Estimated by a model fitted to DFT

1. monoclinic hafnium oxide, Cu interstitial neighboring an O vacancy defect (Cu_i–Vac_O): estimated hybrid DFT (HSE06) binding energy (positive if they attract) (v_O(0) + Cu_i(0) → v_O–Cu_i(0)) 1.71 eV